Estimated by a model fitted to DFT

ML-estimated r2SCAN+rVV10 predicts that a film of Ti3AlN(110) on LaInO3(100) (remark: this method failed a lab check: work of separation) has a work of separation per unit area of 3.65 J/m2.

ML-estimated r2SCAN+rVV10 predicts that AgMg(110) deposited on Sn-terminated CaSnO3(010) (remark: this method failed a lab check: a work of adhesion's change between two substrates) has an interface separation energy of 2.08 J/m2.

ML-estimated r2SCAN+rVV10 predicts that a film of Ti2GaN(0001) on monoclinic BiVO4(11-1) (remark: this method failed a lab check: work of separation) has a work of separation per unit area of 3.93 J/m2.

ML-estimated r2SCAN+rVV10 predicts that a film of Li2Te(110) on KLaTe2(10-14) has a work of separation per unit area of 0.53 J/m2.

ML-estimated r2SCAN+rVV10 predicts that a film of NiB(010) on InF3(01-12) (remark: this method failed a lab check: work of separation) has a work of separation per unit area of 0.57 J/m2.

ML-estimated r2SCAN+rVV10 predicts that P-31c Ti6O(0001) on Fm-3m TbN(100) (remark: this method failed a lab check: work of separation) has a work of separation per unit area of 3.34 J/m2.

ML-estimated r2SCAN+rVV10 predicts that Cmcm TaB(001) on Fm-3m CaF2(111) (remark: this method failed a lab check: work of separation) has a work of separation per unit area of 0.88 J/m2.

ML-estimated r2SCAN+rVV10 gives Cr(110) on WSi2(001) (molybdenum disilicide structure) (remark: this method has passed no lab check, and failed one on pairs that react) an interface separation energy of 4.01 J/m2.

ML-estimated r2SCAN+rVV10 predicts that a film of RuAl(110) on CsS(011) (remark: this method failed a lab check: work of separation) has a work of separation per unit area of 1.25 J/m2.

ML-estimated r2SCAN+rVV10 gives Pbcn W2C(010) on P2/c ScTaO4(010) (remark: this method failed a lab check: work of separation) a work of separation per unit area of 2.77 J/m2.

ML-estimated r2SCAN+rVV10 gives a film of Hf3AlN(001) on Ta5B6(010) a work of separation per unit area of 4.46 J/m2.

ML-estimated r2SCAN+rVV10 predicts that W(110) deposited on rutile-type GeO2(101) (remark: this method failed a lab check: a work of adhesion's change between two substrates) has an interface separation energy of 3.18 J/m2.

ML-estimated r2SCAN+rVV10 predicts that a film of TaB2(0001) on TbMg(100) has a work of separation per unit area of 3.91 J/m2.

ML-estimated r2SCAN+rVV10 predicts that Al(111) on Na2O(111) (antifluorite structure) (remark: this method failed a lab check: a work of adhesion's change between two substrates) has an interface separation energy of 0.39 J/m2.

ML-estimated r2SCAN+rVV10 predicts that a film of TaN(10-10) [P-6m2] on SnO2(100) (remark: this method failed a lab check: work of separation) has a work of separation per unit area of 0.88 J/m2.

ML-estimated r2SCAN+rVV10 gives Fm-3m K2PtCl6(110) on P-3m1 La2O3(0001) a work of separation per unit area of 0.44 J/m2.